Wherever a method is named below, the value is a machine-learned estimate of what it would give, not a calculation or measurement. Some random noise has been added.

If ML-HSE06 is used for the F_i defect adjacent to La occupying one W site in bulk 2H-WS2 (remark: all defects neutral), the resulting defect-defect binding energy is 1.3 eV.
Our ML-HSE06 estimate of the binding energy (drop in energy from two distant neutral defects to one neutral pair) for the 1NN complex of a substitutional Hf atom with a substitutional Ti atom in germanium is 1.64 eV.
The value we adopt for the ML-r2SCAN relaxed work of separation (impurity left on the energetically preferred surface) of the TiAl(101)/ZrO2-ended BaZrO3(001) (cubic perovskite structure) boundary decorated with 0.71 ML of H (remark: not checked against measurements) is about 0.69 J/m².
Within the ML-r2SCAN approximation, the segregation energy (dopant energy at the best interface site minus that inside the semiconductor) for substitutional Se at the amorphous Y2O3/Si(001) interface (remark: an idealized interface; a learned potential made the glass) takes the value -0.66 eV.
Next is Hf-ended orthorhombic perovskite-type SrHfO3(101) coated with TiN(001), with C impurities at 1.2e15 cm⁻² at the boundary (remark: this method failed a lab check: a work of adhesion's change between two substrates), where ML-r2SCAN+rVV10 puts the impurity-modified work of separation at about 0.8 J/m2.
The predicted binding energy for C at a site normally held by Ge and the Be-on-Ge substitution in adjacent positions in the Ge (Fd-3m) lattice (remark: all defects neutral), using ML-HSE06, is 0.0 eV.
